rhombohedral CaMg₃Si₄TcRh [R3̄m, No. 166] by ML-r²SCAN → G 57 GPa
triclinic Cu₂P₂S₆ [P1̄, No. 2] by ML-r2SCAN+rVV10 → G 15 GPa
triclinic VTiTbN₄ [P1̄, No. 2] by ML-r²SCAN → G 67 GPa
monoclinic Ca₁₂SiAg₄Se₇S₉ [Cm, No. 8] by ML-r²SCAN → G 27 GPa
tetragonal NiFeTi₂Sb₂ [I4̄2d, No. 122] by ML-r²SCAN → G 81 GPa
orthorhombic CrTi₂C₃ [Pnma, No. 62] by ML-r²SCAN → G 204 GPa
orthorhombic Sn₅Sb₆ [Cmmm, No. 65] by ML-r²SCAN → G 29 GPa
monoclinic Al₈Mo₉Nb [P2/c, No. 13] by ML-r²SCAN → G 93 GPa
orthorhombic Sn₂Pd₆K₃ [Pmna, No. 53] by ML-r²SCAN → G 16 GPa
orthorhombic CeBaLiSe₃ [Cmcm, No. 63] by ML-r2SCAN+rVV10 → G 24 GPa
orthorhombic Al₃FeMn [Cmcm, No. 63] by ML-r²SCAN → G 76 GPa
tetragonal Ag₂CaO₄ [I4₁/a, No. 88] by ML-r²SCAN → G 49 GPa